Learned estimates of DFT results for possibly hypothetical materials (not simulated directly).

Calculations on TiO<sub>2</sub>(112) [I4<sub>1</sub>/amd] grown on NiPS<sub>3</sub>(001) [C2/m] with ML-r2SCAN+rVV10 (remark: this method failed a lab check) yield an interface separation energy of 0.29 J m⁻².